Neural-network predictions (not calculations).

crystal	symmetry	case	method	remark	(0/+) defect level above the top of the valence band [eV]
Mg5Zn9Cd6Se20	P21/c	interstitial Zn	ML-r²SCAN+rVV10 with HSE06 band edges	further charges may be stable	2.0
SrGd6V4O20 (strontium gadolinium vanadium oxide)	P-1, no. 2	vanadium antisite on the Gd site	ML-hybrid DFT (HSE06)	further charges may be stable	2.5
MgO	P42/mnm	interstitial O	ML-r²SCAN with HSE06 band edges	further charges may be stable	0.5
CdAu2SiS4	P-4	Au on Si's site	ML-r²SCAN+rVV10 with HSE06 band edges	further charges may be stable	0.4
KLiNb2O4 (potassium lithium niobium oxide)	P-3m1, no. 164	K self-interstitial (K_i)	ML-r²SCAN with HSE06 band edges	further charges may be stable	2.1
Y2HfS5 (yttrium hafnium sulfide)	Pnma, no. 62	Hf vacancy (VHf)	ML-r²SCAN with HSE06 band edges	further charges may be stable	0.6
La2Mg3N4 (lanthanum magnesium nitride)	C2/m, no. 12	N antisite on the La site (NLa)	ML-DD-RSH-CAM	further charges may be stable	1.1
AlTaO4 (aluminum tantalum oxide)	I4_1md, no. 109	H at an interstitial site (H_i)	ML-r²SCAN with HSE06 band edges	further charges may be stable	3.7
Ta3N5 (tantalum nitride)	Cmcm, no. 63	Te incorporated on the N sublattice (TeN)	ML-r²SCAN with HSE06 band edges	further charges may be stable	2.2
AgMgGaSe3	Cm	V on Mg's site	ML-DD-RSH-CAM	further charges may be stable	0.6
Cd4SeS3	Pmn2_1, no. 31	Ho incorporated on the Cd sublattice (HoCd)	ML-hybrid DFT (HSE06)	further charges may be stable; 4f levels left out	2.0
SnZnCuAgTe4	I-4, no. 82	Mg incorporated on the Cu sublattice (MgCu)	ML-r²SCAN+rVV10 with HSE06 band edges	further charges may be stable	0.4